Approximate values from a learned model for real and hypothetical materials (not calculations)

Calculations on a N_S center in ordered CdSe0.75S0.25 in Pmn2_1 (at the defect's most favorable μ limit) with ML-r2SCAN+rVV10 with HSE06 band edges (remark: further charges may be stable) yield a formation energy with Fermi level in mid gap of 2.89 eV. With an ML model of the study of a defect (r2SCAN, against HSE06's band edges), we obtain for a H_i center in HfCuRbS3 in Cmcm (remark: further charges may be stable) a defect's formation energy in mid-gap, under the growth that favours it of 1.68 eV. Calculations on S vacancy in Na2AgSbS4 in Pnn2 (in the growth that favours it most) with ML-r2SCAN+rVV10 with HSE06 band edges (remark: further charges may be stable) yield a formation energy with Fermi level in mid gap of 0.85 eV. With ML-r2SCAN with HSE06 band edges, we obtain for H on C's site in PtH14C10O4 in P-1 (in the growth that favours it most) (remark: further charges may be stable) a formation energy with Fermi level in mid gap of 1.22 eV. Calculations on a C_As center in Be2Ge2As3P in C2 (at the defect's most favorable μ limit) with ML-r2SCAN with HSE06 band edges (remark: further charges may be stable) yield a formation energy with Fermi level in mid gap of 1.87 eV. With ML-r2SCAN with HSE06 band edges, we obtain for a Sc_La center in CuLaTeS in P2_1/c (at the defect's most favorable μ limit) (remark: further charges may be stable) a formation energy with Fermi level in mid gap of 0.88 eV. With an ML model of the study of a defect (r2SCAN, against HSE06's band edges), we obtain for a N_O center in VAcO4 in P2_1/c (remark: further charges may be stable) a defect's formation energy in mid-gap, under the growth that favours it of 2.35 eV. With ML-r2SCAN+rVV10 with HSE06 band edges, we obtain for a F_Se center in CdCuAuSiSe4 in I-4 (at the defect's most favorable μ limit) (remark: further charges may be stable) a formation energy with Fermi level in mid gap of 1.24 eV.